The following values are all machine-learning estimates of the named functional's results, rather than calculations or measurements. Some random noise has been added.

ML-estimated r2SCAN relaxed work of adhesion for a layer of In(101) on a substrate of MoB2(10-14) (rhombohedral MoB2 structure) with H at a coverage of 0.50 ML sandwiched between them (remark: not checked against measurements): 0.75 J/m2.
The short answer is that the ML-estimated HSE06 pair binding strength (energy by which the neutral pair lies below its separate neutral constituents) for a defect pair in silicon with an extra Cu atom between lattice sites next to Ta on the Si sublattice is 2.2 eV.
Here the stepwise interstitial binding energy for the complex formed when the Zr_i defect joins a dopant-vacancy complex of composition Ga2V in germanium (remark: all defects neutral) is given by ML-estimated HSE06 as 2.6 eV.
With exchange and correlation described by ML-estimated r2SCAN+rVV10, the work of separation for TiN(001) on YF3(010) (β-YF3 structure) with H at an areal density of 13.6 nm^-2 trapped beneath the film (remark: this method failed a lab check: a work of adhesion's change between two substrates) is about 0.3 J/m2.
Checked the ML-estimated HSE06 interstitial detachment energy (cost of moving the added interstitial far from the cluster, all species neutral) for the Co_i defect held at a vacancy whose nearest neighbours include two C in silicon and got 3.18 eV.
The ML-estimated r2SCAN value of the interfacial segregation energy (energy at the preferred interface site, taking the semiconductor interior as zero) for one Fe atom in an interstitial position where YPt2 meets Si(110) (remark: an idealized interface) is -2.20 eV.
The best-site segregation energy for interstitial Mo at the interface that Si(001) forms with VRh (relaxed from COD 1523175) (remark: an idealized interface), according to ML-estimated r2SCAN, is about -3.42 eV.
For the defect-pair binding energy (all species neutral, positive for attraction) for the 1NN complex of an extra Zn atom between lattice sites with B at an interstitial site in germanium, the ML-estimated HSE06 value is 1.9 eV.
Based on ML-estimated HSE06, the neutral complex binding energy for the Li-on-W substitution and the Sc_i defect on neighbouring sites in WS2 (P63/mmc) is estimated at 3.89 eV.
Within ML-estimated HSE06, the pair binding strength (energy by which the neutral pair lies below its separate neutral constituents) for LaAlO3 with an interstitial Fe atom sitting right next to Y at a site normally held by La comes to about 1.4 eV.
The table lists the ML-estimated r2SCAN bulk-to-interface segregation energy for a substitutional Sn atom at the interface between PtGa2 and SiGe(110) (remark: an idealized interface) as -0.6 eV.
In the case of a single Zn atom replacing Si at the buried interface of ZrC (rock salt)-covered Si(110) (remark: an idealized interface), the energy of segregation (dopant at the optimal interface site minus dopant in the semiconductor) from ML-estimated r2SCAN is -1.7 eV.
In this work, the segregation energy (dopant energy at the best interface site minus that inside the semiconductor) for one Sc atom in an interstitial position at the interface that Ge(110) forms with PtIn2 (relaxed from COD 9009697) (remark: an idealized interface) at the ML-estimated r2SCAN level is -2.2 eV.
ML-estimated r2SCAN+rVV10 | a film of In(101) on C-ended tungsten carbide-type WC(0001) with 4.6e14 S atoms per square centimetre at the interface (remark: this method has passed no lab check, and failed one on pairs that react) | separation energy per unit area (after relaxation, impurity kept on the side that minimizes the energy) | 1.5 J/m²
The pair stabilization energy (energy saved by combining two neutral defects into a neutral complex) that ML-estimated HSE06 assigns to Sr on the Y sublattice immediately neighbouring interstitial H in Y2O3 is 5.2 eV.
Entry for Sb on the Si sublattice where Hf5Si3 meets Si(111) (remark: an idealized interface): ML-estimated r2SCAN dopant segregation energy = -0.3 eV.
